Predictions of a model fitted to DFT for real and hypothetical materials (not first-principles results).

[ML-r2SCAN meta-GGA] Ag₃PSe₃ (R3c): mean electron effective mass = 0.45 m_e
[ML-r2SCAN meta-GGA] Ba₃In₂O₆ (I4/mmm): mean linear thermal expansion at 300 K = 12.7 ppm/K
[ML-r²SCAN+rVV10] Ta₀.₂₅Se₀.₅₃S₀.₂₂ glass (remark: a learned potential made the glass): formation energy = -0.75 eV/atom
[ML-HSE06 hybrid DFT] In₂Hg₃IrS₆ (C2/m): estimated band gap = 0.00 eV
[ML-r2SCAN meta-GGA] MnIr₆Al₅ (Immm): plasma frequency = 3.82 eV
[ML-HSE06 hybrid DFT] C₁₁H₁₁ClN₂O (P1̄): estimated band gap = 3.70 eV
[ML-r²SCAN+rVV10] Sr₄SbBr₅ (Cm), (401) surface plane, from the bulk band edges: ionization energy = 4.14 eV
[an ML model of a dielectric-dependent hybrid + spin-orbit coupling] Ba₀.₅Sr₀.₅Zr₀.₂₅Hf₀.₇₅O₃/LaScO₃ interface on Ba₀.₅Sr₀.₅Zr₀.₂₅Hf₀.₇₅O₃(001) (remark: this method failed a lab check): hole barrier from the first layer into the second = -0.45 eV
[ML-r²SCAN+rVV10] Fe5Ni7 (C2/m), (20-1) surface: work function = 4.75 eV
[ML-r²SCAN with HSE06 band edges] Y5Si3 on AlP(001) (remark: this method failed a lab check): electron barrier = 0.29 eV
[ML-r2SCAN meta-GGA] Ca(SH)₂ (Pnnm), (211) surface plane: surface energy = 0.30 J/m2
[ML-r2SCAN meta-GGA] Sc₀.₆₃Zr₀.₂₅W₀.₁₂O₁.₈₁ glass (remark: a learned potential made the glass): static dielectric constant = 20.9
[ML-r2SCAN meta-GGA] SrRu₂O₈ (C2/m), (111̄) surface plane: work function = 6.16 eV
[ML-r2SCAN meta-GGA] Al₂O₃/HfPd interface (remark: a learned potential made the glass): unrelaxed work of separation = 2.71 J/m²
[ML-r2SCAN meta-GGA] LaGeBi₂ (Pmma), (100) surface plane: work function = 3.83 eV
[ML-r2SCAN meta-GGA] BaBr₂ (Pnma), (011) surface plane: ionization energy = 6.97 eV
[ML-r²SCAN+U+rVV10] MgMnRb₂Cl₆ (R3̄): mean electron effective mass = 4.9 m_e
[ML-r²SCAN+rVV10 with HSE06 band edges] HgIn₄Sb₄Se (R3m), Vac_Se defect, under the most favorable growth conditions for the defect (remark: further charges may be stable): formation energy with Fermi level in mid gap = 1.34 eV
[ML-r2SCAN meta-GGA] Ca₂H₃Br (P3̄m1): hole mass = 0.294 m_e
[ML-HSE06 hybrid DFT] TaRuSb (F-43m), O on Sb's site (remark: further charges may be stable): transition level above valence band (+1/0) = 0.28 eV
[ML-r²SCAN+rVV10] NaCeCuTe₃ (Cmcm): mean electron effective mass = 26.8 m_e
[ML-r2SCAN meta-GGA] Ag3Sb2Pd15Rh6 (Cmmm): bulk modulus = 177 GPa
[ML-r2SCAN meta-GGA] La₆Au₅Si (Cmmm): plasma frequency = 3.24 eV
[ML-HSE06 + spin-orbit coupling] Al₀.₆₈₇₅Ga₀.₃₁₂₅As₀.₇₅P₀.₂₅/GaP₀.₄₃₇₅As₀.₅₆₂₅ interface on GaAs(001) (remark: this method failed a lab check): electron barrier from the first layer into the second = 0.11 eV